Estimates, from a fitted model

Columns: ML-estimated lattice contribution to the thermal conductivity [W/(m K)]; ML-estimated shear modulus [GPa]; ML-estimated linear thermal expansion coefficient [10⁻⁶/K]; ML-estimated Debye temperature [K]
Cmce Ca$_{3}$AlP$_{3}$ | 2.5, 34.7, 12.7, 403
CeNi$_{1.682}$S$_{0.03}$As$_{2}$ | 3.8, 53, 15.1, 301
OsAl$_{3}$ | 5.5, 86, 9.1, 436
Sb$_{2}$Ge$_{0.21}$Te$_{0.79}$Ru | 1.4, 45.4, 10.7, 252
Ta$_{0.215}$Nb$_{0.645}$CoSb | 3.2, 73, 9.3, 345
Ca$_{0.08}$Sr$_{2.92}$AlSb$_{3}$ | 1.0, 21.6, 15.0, 219
Fm-3m VGeFe2 | 15, 95, 11.1, 474